# A fitted model's guesses for possibly hypothetical materials (not first-principles results)

According to ML-r2SCAN+rVV10, amorphous Se$_{62}$Hf$_{34}$Sb$_4$ (remark: a learned potential made the glass) has a Young's modulus of 50.0 GPa.

At the ML-DFT-r2SCAN level, amorphous Fe$_{47}$B$_{41}$Zr$_{12}$ (remark: a learned potential made the glass; the modulus is about 15% above a fully relaxed glass's) shows a Young's modulus of 203 GPa.

At the ML-r2SCAN+rVV10 level, amorphous C$_{0.75}$H$_{0.25}$ (2.895 g/cm3) (remark: a learned potential made the glass) shows a Young's modulus of 610 GPa.

According to ML-r2SCAN+rVV10, Fe$_{70}$Sb$_{25}$Ge$_5$ glass (remark: a learned potential made the glass) has a Young's modulus of 87 GPa.

At the ML-r2SCAN+rVV10 level, amorphous Si$_{0.76}$H$_{0.24}$ (2.170 g/cm3) (remark: a learned potential made the glass) shows a Young's modulus of 90 GPa.

At the ML-r2SCAN+rVV10 level, amorphous Li$_2$O-Ta$_2$O$_5$-WO$_3$ (molar ratio 54.2:32.7:13.1) (remark: a learned potential made the glass) shows a Young's modulus of 80 GPa.

According to ML-r2SCAN+rVV10, amorphous In$_2$O$_3$-Nb$_2$O$_5$-GeO$_2$-TiO$_2$ (molar ratio 43.9:18.7:22.8:14.6) (remark: a learned potential made the glass) has a Young's modulus of 97 GPa.

According to ML-r2SCAN+rVV10, amorphous Ge$_{0.55}$Hf$_{0.45}$O$_{1.31}$N$_{0.46}$ (remark: a learned potential made the glass) has a Young's modulus of 115 GPa.